- BeV4B3Sb12Au20 (Pmm2): ML-r2SCAN ρ(300 K) 74 uOhm cm
- Ge3Sb4 (P21/m): ML-r2SCAN ρ(300 K) 46.1 uOhm cm
- TeSc3 (Pm-3m): ML-PBEsol + spin-orbit coupling ρ(300 K) 56 uOhm cm
- Zn5MgBa12 (Immm): ML-PBEsol + spin-orbit coupling ρ(300 K) 188 uOhm cm
- Y2C3Sb (P-1): ML-r2SCAN ρ(300 K) 41.5 uOhm cm
- LuTi3Sn6Mo6Ir5 (P6/m): ML-PBEsol + spin-orbit coupling ρ(300 K) 113 uOhm cm
- Sn2Ag6Ba (P4/mmm): ML-PBEsol + spin-orbit coupling ρ(300 K) 17.9 uOhm cm
- Sc9Na2B16 (P-6m2): ML-r2SCAN ρ(300 K) 23.3 uOhm cm